amorphous Sc18Ge20As20S42 (at.%) by ML-r²SCAN+D3 (remark: a learned potential made the glass) → form. energy -0.65 eV per atom
PrMnB4 (I4/mmm) by ML-r2SCAN meta-GGA → compression modulus 162 GPa
amorphous Ga20As21Se12S47 (at.%) by an ML model of a learned potential → density 3.50 g/cm^3
amorphous Si0.73Al0.27O0.99N0.58 by an ML model of a learned potential → density 2.70 g/cm^3
SrCa2Mg3Sc2Fe4O15 (P-1), (1-11) slab, from the bulk band edges by ML-HSE06 hybrid DFT → ionization potential 6.16 eV
amorphous Si0.54Sr0.29Ta0.17O1.13N0.44 by ML-r2SCAN meta-GGA (remark: a learned potential made the glass) → form. energy -2.49 eV per atom
Zr3Sn (Pm-3n), (100) slab by ML-BEEF-vdW, on RPBE's structures → BEEF-vdW hydrogen adsorption energy E_ads -1.00 eV
AlP0.5As0.5–Al0.625In0.375As heterointerface, (001) orientation, at the in-plane lattice constant of In0.25Ga0.75As by ML-HSE06+SOC (remark: this method failed a lab check) → valence band step from In0.375Al0.625As to AlAs0.5P0.5 -0.34 eV
KSi(P2O7)H (P21) by ML-r2SCAN meta-GGA → electron effective mass 0.54 m_e
ZrPd9Al2 (P4/mmm), neutral Zr-site vacancy, Zr-rich by ML-r2SCAN meta-GGA → defect formation energy 4.36 eV
Sr4CoO5 (C2/m), (10-1) slab, from the bulk band edges by ML-HSE06 hybrid DFT → ionization potential 4.10 eV
Cs2NaAsO4 (P2_1/m), Cs-on-O antisite defect by ML-r²SCAN with HSE06 band edges (remark: further charges may be stable) → transition level ε(1+/0) measured from the VBM 3.77 eV
RbInP2S7 (C2) by ML-r²SCAN+rVV10 → predicted electronic band gap 2.49 eV
Al(111) on ZrO2(111) (baddeleyite structure) by ML-r²SCAN+rVV10 with HSE06 band edges → n-type Schottky barrier 0.95 eV
Sr2Ge(001)/SrBi2O4(100) interface, lattice match 2 by ML-r²SCAN+rVV10 with HSE06 band edges → valence band step from SrBi2O4 to Sr2Ge 3.12 eV
Ba2RuCuAu6 (R-3m) by ML-r2SCAN meta-GGA → formation enthalpy -0.37 eV per atom
Y2Pd2Bi (P4/mbm) by ML-r2SCAN meta-GGA → compression modulus 91 GPa
IrPd (P63/mmc), (11-22) surface by ML-RPBE → adsorption energy of atomic sulfur at the GGA-RPBE level -1.84 eV
Hf2RhZn (P4mm) by ML-r2SCAN meta-GGA → formation enthalpy -0.51 eV per atom
Ca2MgWO6 (I4/m), (103) slab, from the bulk band edges by ML-HSE06 hybrid DFT → ionization potential 7.65 eV
amorphous Fe0.8Si0.2O1.6 on AlGaAs2 by ML-r²SCAN with hybrid band edges (remark: a learned potential made the glass; this method failed a lab check) → CBO (Fe0.8Si0.2O1.6 relative to AlGaAs2) 0.48 eV
Ti4Nb8Ga2Cu6Ir3Pt4 (Cm) by ML-r2SCAN meta-GGA → shear modulus of elasticity 76 GPa
URh2B2C (I4/mmm), (100) slab by ML-r2SCAN meta-GGA → surface energy γ 2.11 J/m²
NaCu3BeSi2SeS6 (Cc), (010) slab by ML-r2SCAN meta-GGA → ionization potential 4.90 eV